Neural-network predictions for real and hypothetical materials (not simulated directly):

| crystal | functional | remark | work per unit area to separate the interface without relaxation [J m⁻²] |
|---|---|---|---|
| crystalline Be gate electrode on amorphous ZrO2, with 7 O/nm² at the interface | ML-r²SCAN | a learned potential made the glass | 3.25 |
| crystalline Zr3AlC4 gate electrode on amorphous HfO2, with 4.5 O/nm² at the interface | ML-r²SCAN | a learned potential made the glass | 3.39 |
| NbLu on amorphous Al2O3 | ML-r²SCAN | a learned potential made the glass | 3.61 |
| crystalline Ag3Ta gate electrode on amorphous SiO2 | ML-r²SCAN | a learned potential made the glass | 0.68 |
| crystalline NiScPt2 gate electrode on amorphous Al2O3 | ML-r²SCAN | a learned potential made the glass | 2.55 |
| largely disordered Al3Pt gate electrode on amorphous Al2O3, with 7 O/nm² at the interface | ML-r²SCAN | a learned potential made the glass | 2.87 |
| Ti3In gate electrode on amorphous ZrO2 | ML-r²SCAN | a learned potential made the glass | 3.35 |
| crystalline WZrC2 gate electrode on amorphous HfO2 | ML-r²SCAN | a learned potential made the glass | 1.85 |
| HfPt on amorphous SiO2 | ML-r²SCAN | a learned potential made the glass | 2.16 |
| largely disordered LuTi gate electrode on amorphous ZrO2 | ML-r²SCAN | a learned potential made the glass | 5.19 |
| crystalline HfC gate electrode on amorphous HfSiO4 | ML-r²SCAN | a learned potential made the glass | 1.23 |
| Tc3Si gate electrode on amorphous ZrO2 | ML-r²SCAN | a learned potential made the glass | 2.14 |
| crystalline RuPtN2 gate electrode on amorphous HfO2 | ML-r²SCAN | a learned potential made the glass | 1.83 |
| HfRe gate electrode on amorphous HfO2 | ML-r²SCAN | a learned potential made the glass | 3.86 |
| crystalline Hf3AlC4 gate electrode on amorphous HfO2 | ML-r²SCAN | a learned potential made the glass | 3.23 |
| largely disordered BeTi on amorphous Al2O3 with 4.5 O/nm² between them | ML-r²SCAN | a learned potential made the glass | 3.02 |
| SnSi gate electrode on amorphous SiO2 | ML-r²SCAN | a learned potential made the glass | 0.27 |
| Zn3W on amorphous ZrO2 | ML-r²SCAN | a learned potential made the glass | 1.04 |
| IrY gate electrode on amorphous HfO2 | ML-r²SCAN | a learned potential made the glass | 3.20 |
| Sr3Hf on amorphous ZrO2 with 4.5 O/nm² between them | ML-r²SCAN | a learned potential made the glass | 3.52 |
| NbY gate electrode on amorphous HfO2 | ML-r²SCAN | a learned potential made the glass | 3.54 |
| AlMg gate electrode on amorphous ZrO2 | ML-r²SCAN | a learned potential made the glass | 2.01 |
| crystalline ScTiN2 gate electrode on amorphous ZrO2, with 7 O/nm² at the interface | ML-r²SCAN | a learned potential made the glass | 3.97 |
| Ti3Nb on amorphous HfO2 with 2 O/nm² between them | ML-r²SCAN | a learned potential made the glass | 3.95 |
| crystalline Re3W gate electrode on amorphous ZrO2 | ML-r²SCAN | a learned potential made the glass | 2.63 |
| WZr on amorphous HfO2 with 2 O/nm² between them | ML-r²SCAN | a learned potential made the glass | 3.58 |
| largely disordered Nb3Lu on amorphous HfO2 with 4.5 O/nm² between them | ML-r²SCAN | a learned potential made the glass | 3.70 |
| crystalline ScTiN2 gate electrode on amorphous SiO2 | ML-r²SCAN | a learned potential made the glass | 0.94 |
| Pt3Lu gate electrode on amorphous HfO2 | ML-r²SCAN | a learned potential made the glass | 2.43 |
| crystalline PtTi gate electrode on amorphous HfO2 | ML-r²SCAN | a learned potential made the glass | 3.84 |
| Pd3Mg gate electrode on amorphous SiO2 | ML-r²SCAN | a learned potential made the glass | 0.93 |
| Au3Y gate electrode on amorphous HfO2 | ML-r²SCAN | a learned potential made the glass | 2.11 |